Approximate values from a learned model.

## trigonal RbLi3(SO3)2 (P-3)
ML-DFT-HSE06 results
estimated energy band gap: 6.59 eV

## Ho6Ge2SbP3 (C2/m)
ML-r²SCAN+rVV10 results
ΔE_f: -1.48 eV per atom

## melt-quenched amorphous titanium yttrium zirconium oxide (Y/(Ti+Y+Zr) = 0.36, Zr/(Ti+Y+Zr) = 0.07)
ML-r²SCAN+rVV10 results
remark: a learned potential made the glass
energy of formation from the elements: -3.58 eV per atom

## monoclinic BiGaGeO5 (C2/c), oxygen vacancy defect
ML-DFT-HSE06 results
remark: further charges may be stable
(0/−) thermodynamic transition level above the valence band edge: 3.34 eV

## rhombohedral CuMnMoO3 (R3m)
ML-r²SCAN+U results
G: 39.6 GPa

## melt-quenched amorphous barium hafnium titanium niobium oxide (Hf/(Ba+Hf+Ti+Nb) = 0.28, Ti/(Ba+Hf+Ti+Nb) = 0.26, Nb/(Ba+Hf+Ti+Nb) = 0.17)
ML-r²SCAN+rVV10 results
remark: a learned potential made the glass
energy of formation from the elements: -3.40 eV per atom

## orthorhombic KTiON (Pbca)
ML-DFT-r2SCAN results
estimated energy band gap: 2.69 eV

## MgRh2O4 (P2/m)
ML-DFT-HSE06 results
estimated energy band gap: 2.89 eV